Estimates for ideal, clean interfaces

Fm-3m Co(110) on Fm-3m Ag(111) by ML-predicted r2SCAN+rVV10 → ideal work of separation 2.7 J/m²
SmRh(100) covered by Ti2N(111) by ML-predicted r2SCAN+rVV10 → ideal work of separation 4.2 J/m²
BaSiO3(001) covered by BaCO3(100) by ML-predicted r2SCAN+rVV10 → ideal work of separation 0.7 J/m²
Zr3Te(110) covered by NbIr(110) by ML-predicted r2SCAN+rVV10 → ideal work of separation 4.7 J/m²
PrMg2(110) covered by MoP(0001) by ML-predicted r2SCAN+rVV10 → ideal work of separation 3.4 J/m²
P63/mmc Ti(0001) on I-42d CdGeAs2(100) by ML-predicted r2SCAN+rVV10 (remark: this method failed a lab check: work of separation) → ideal work of separation 3.2 J/m²
ScPtSb(110) covered by GaP(110) by ML-predicted r2SCAN+rVV10 → ideal work of separation 1.3 J/m²
Fd-3m Ge(110) on R-3m RbLaO2(10-14) by ML-predicted r2SCAN+rVV10 → ideal work of separation 0.8 J/m²
LaOBr(001) covered by CuGaO2(01-12) by ML-predicted r2SCAN+rVV10 → ideal work of separation 0.4 J/m²
Hf(0001) on OsO2(101) (rutile structure) by ML-predicted r2SCAN+rVV10 (remark: this method has passed no lab check, and failed one on pairs that react) → ideal work of separation 5.5 J/m²
Pb(111) covered by ZrGe(001) by ML-predicted r2SCAN+rVV10 → ideal work of separation 1.4 J/m²
rhombohedral MoS2(0001) covered by InBi(102) by ML-predicted r2SCAN+rVV10 (remark: this method failed a lab check: work of separation) → ideal work of separation 0.3 J/m²
Fm-3m NiSi2(111) on Fm-3m ZrN(100) by ML-predicted r2SCAN+rVV10 → ideal work of separation 2.2 J/m²
I4/mcm W5Si3(110) on Cmcm ScGe(001) by ML-predicted r2SCAN+rVV10 → ideal work of separation 3 J/m²
Ba2ZrO4(001) covered by SrGa4(101) by ML-predicted r2SCAN+rVV10 (remark: this method failed a lab check: work of separation) → ideal work of separation 1 J/m²
P63/mcm Hf5Si3(10-10) on Fd-3m LaRh2(100) by ML-predicted r2SCAN+rVV10 → ideal work of separation 4 J/m²
BaH2(001) covered by HoTe(100) by ML-predicted r2SCAN+rVV10 (remark: this method failed a lab check: work of separation) → ideal work of separation 0.7 J/m²
CaBr2(110) covered by hexagonal Co(0001) by ML-predicted r2SCAN+rVV10 (remark: this method failed a lab check: work of separation) → ideal work of separation 0.4 J/m²
I4/mmm In(110) on I4/m Hf5Te4(110) by ML-predicted r2SCAN+rVV10 → ideal work of separation 1 J/m²
LiC(011) covered by Ca(110) by ML-predicted r2SCAN+rVV10 (remark: this method failed a lab check: work of separation) → ideal work of separation 0.8 J/m²
cubic HfO2(111) covered by KNO3(11-20) by ML-predicted r2SCAN+rVV10 → ideal work of separation 0.6 J/m²
MgI2(01-11) covered by Zr2Ni(211) by ML-predicted r2SCAN+rVV10 (remark: this method failed a lab check: work of separation) → ideal work of separation 1 J/m²
SrTiO3(100) covered by PdHg(111) by ML-predicted r2SCAN+rVV10 (remark: this method failed a lab check: work of separation) → ideal work of separation 1.1 J/m²
InTe(110) covered by Fe3Al2Si4(010) by ML-predicted r2SCAN+rVV10 → ideal work of separation 1.6 J/m²
Pt(001) in contact with Ta2O5(100) (B-type pentoxide structure) by ML-predicted r2SCAN+rVV10 (remark: this method failed a lab check: a work of adhesion's change between two substrates) → ideal work of separation 1.2 J/m²
Pm-3m Ca3SnO(100) on Fm-3m GeTe(100) by ML-predicted r2SCAN+rVV10 → ideal work of separation 0.9 J/m²
Sb2S3(100) covered by BaMoO3(110) by ML-predicted r2SCAN+rVV10 (remark: this method failed a lab check: work of separation) → ideal work of separation 0.9 J/m²
Pb2OClF(010) covered by NdB3O6(10-1) by ML-predicted r2SCAN+rVV10 → ideal work of separation 0.4 J/m²
ZnGeP2(110) covered by HoS(100) by ML-predicted r2SCAN+rVV10 (remark: this method failed a lab check: work of separation) → ideal work of separation 1.3 J/m²
orthorhombic BaTiO3(010) covered by Ag2SO4(011) by ML-predicted r2SCAN+rVV10 → ideal work of separation 1.3 J/m²
Ge(111) covered by SnO2(110) by ML-predicted r2SCAN+rVV10 → ideal work of separation 1.7 J/m²
Pca21 ZrO2(100) on I23 Bi12GeO20(100) by ML-predicted r2SCAN+rVV10 → ideal work of separation 1.6 J/m²